Rough figures, taken from calculations and perturbed at random.

Note that the approximate r2SCAN+rVV10 with HSE06 band edges valence-band offset (GaP minus GeO2) for F-43m GaP(110) on P3121 GeO2(10-10) is 3.12 eV.
For the valence-band offset (BiTaO4 minus Ba3P2O8) for the α-BiTaO4(010)/palmierite-type Ba3P2O8(0001) interface, the approximate r2SCAN+rVV10 with HSE06 band edges value is about 0.21 eV.
With approximate r2SCAN+rVV10 with HSE06 band edges, the valence-band offset (MgO minus Sr3BiN) for Fm-3m MgO(100) on Pm-3m Sr3BiN(110) is about -5.05 eV.
The valence-band offset (GaAs minus PbBr2) obtained with approximate r2SCAN+rVV10 with HSE06 band edges for F-43m GaAs(111)B on Pnma PbBr2(001) is 2.17 eV.
The approximate r2SCAN+rVV10 with HSE06 band edges result for the valence-band offset (AgScO2 minus Ge) of R-3m AgScO2(01-12) on Fd-3m Ge(100) is -2.35 eV.
For the orthorhombic Ag2BaSnS4(001)/X1-La2SiO5(100) interface, the valence-band offset (Ag2BaSnS4 minus La2SiO5) at the approximate r2SCAN+rVV10 with HSE06 band edges level of theory is 1.63 eV.
